The following values are all machine-learning estimates of the named functional's results, rather than calculations or measurements. Some random noise has been added.

[estimated r2SCAN] The dopant segregation energy (positive if the dopant prefers the semiconductor interior to every interface site) for one Ru atom in an interstitial position located at the Si(100)/NbRh3 boundary (remark: an idealized interface) is -2.7 eV.
In the case of the Ag(111)-on-NiSi2(111) interface carrying Cl at 0.71 monolayer coverage (remark: this method has passed no lab check, and failed one on pairs that react), the relaxed separation work from estimated r²SCAN+rVV10 is 1.2 J m⁻².
The estimated HSE06 interstitial detachment energy (cost of moving the added interstitial far from the cluster, all species neutral) for the Zr interstitial added to a cluster of two C substituted next to a vacancy in diamond cubic Si (Fd-3m) is 5.18 eV.
As for the Cu-Pd pair (Cu_Si–Pd_Si) in zinc-blende Si0.5Ge0.5 (F-43m, no. 216, an ordered alloy), the binding energy (energy released on pairing) for neutral defects with estimated HSE06 comes out at 0.33 eV.
Entry for the In(101)/baddeleyite-structured ZrO2(111) junction incorporating 5.4 atoms/nm² of O (remark: not checked against measurements): estimated r2SCAN relaxed work of adhesion = 1.2 J m⁻².
